| formula | symmetry | case | functional | percentage contribution of tunneling to thermal conductivity |
|---|---|---|---|---|
| melilite-type Ba2CuGe2O7 | - | at 300 K | ML-r2SCAN | 29.6 |
| Cs2LiVS4 (cesium lithium vanadium sulfide) | Fddd | at 300 K | ML-r2SCAN+rVV10 | 22.0 |
| Sr2MgGe2O7 | Pbcm | at 300 K | ML-r2SCAN | 24.1 |
| BaAlClO6 | P312 | at 300 K | ML-r2SCAN | 3.4 |
| manganese cobaltite | I4/mmm | at 300 K | ML-r2SCAN+U | 1.6 |
| cesium metaborate | R-3c | at 300 K | ML-r2SCAN | 36.5 |
| Li3Y3HfS8 | R-3m | at 300 K | ML-r2SCAN+rVV10 | 14.1 |
| AgInSiSe4 | I-4 | at 300 K | ML-r2SCAN+rVV10 | 3.4 |
| KPr(SeO4)2 | Amm2 | at 300 K | ML-r2SCAN | 24.8 |
| LaCo4F15 | P-1 | at 300 K | ML-r2SCAN+U | 25.5 |
| rubidium hexachloroplatinate | Fm-3m | at 300 K | ML-r2SCAN+rVV10 | 10.4 |
| Rb2Gd2P4Se3O4 | R-3m | at 300 K | ML-r2SCAN+rVV10 | 14.2 |
| YPaS4 (yttrium protactinium sulfide) | C2/m | at 300 K | ML-r2SCAN+rVV10 | 0.6 |
| Ag2InAlSeS3 | P1 | at 300 K | ML-r2SCAN | 21.0 |
| CuTh2Nb3O12 (copper thorium niobium oxide) | C2/c | at 300 K | ML-r2SCAN | 30.0 |
| lithium metatitanate | Cmce | at 300 K | ML-r2SCAN | 10.1 |
| Ba2MnZrS5 (barium manganese zirconium sulfide) | Cmc21 | at 300 K | ML-r2SCAN+rVV10 | 11.0 |
| Sr2BaZr2O7 (strontium barium zirconium oxide) | P-421m | at 300 K | ML-r2SCAN | 34.6 |
| BaLa2HgS5 (barium lanthanum mercury sulfide) | I4/mcm | at 300 K | ML-r2SCAN | 26.9 |
| MgMn2PbO6 (magnesium manganese lead oxide) | R3 | at 300 K | ML-r2SCAN+U | 7.4 |
| Ca7V3N9 (calcium vanadium nitride) | P-1 | at 300 K | ML-r2SCAN | 18.5 |
| CoIn2HfO6 (cobalt indium hafnium oxide) | R3 | at 300 K | ML-r2SCAN+U | 4.1 |
| Na2MoS4 (sodium molybdenum sulfide) | Pnma | at 300 K | ML-r2SCAN+rVV10 | 26.1 |
| Cs4Ti3Pd2N30 | P-6m2 | at 300 K | ML-r2SCAN | 35.5 |